Machine-learning estimates, not calculations

According to surrogate r2SCAN+rVV10, V3Sb(111) grown on PtSi(100) has a work of separation W_sep of 4.3 J m⁻². At the surrogate r2SCAN+rVV10 level, C2/m Ni3Sn4(100) on Pm-3m RuAl(110) shows a work of separation W_sep of 3.3 J m⁻².